Approximate values: calculated results with some random noise added.

The approximate r2SCAN meta-GGA lowest energy found relative to the nearest pair (charge -1, 4.78 Å apart) for the (V_O–V_In) defect complex in bixbyite In2O3 (Ia-3) is 1.09 eV.
This section concerns Sn migration by the interstitial mechanism in TiO2 (P42/mnm, rutile, charge +4), whose upper bound on the migration barrier (within the (0 0 1) plane) in approximate r2SCAN meta-GGA is 2.01 eV.
The approximate r²SCAN+rVV10 value of the work of separation for R-3m RbNdS2(0001) on P63/mmc WSe2(0001) is about 0.27 J/m².
Approximate r2SCAN meta-GGA puts the solute-vacancy binding energy (positive if they attract) for Ni migration by the vacancy mechanism in Ag (Fm-3m, fcc, on Ag's site, paired with a vacancy of Ag) at about 0.0 eV.
As for a largely disordered Ni3Ba/a-ZrO2 gate stack, interfacial oxygen 4.5 nm⁻² (remark: a learned potential made the glass), the unrelaxed work of separation with approximate r2SCAN meta-GGA comes out at about 2.68 J/m².
Turning to interstitial tungsten diffusion in Si (q=0) (remark: At the highest saddle the closed shell isn't the lowest electronic state; If the spin changes on the way, to 2 unpaired electrons, the barrier in r2SCAN could be as low as 2.33 eV; If the spin changes on the way, to 2 unpaired electrons, the barrier in HSE06 could be as low as 2.27 eV; If the spin changes on the way, to 4 unpaired electrons, the barrier in r2SCAN in the smaller cell could be as low as 2.49 eV), the approximate r2SCAN meta-GGA migration barrier (in all three dimensions) amounts to about 2.58 eV.
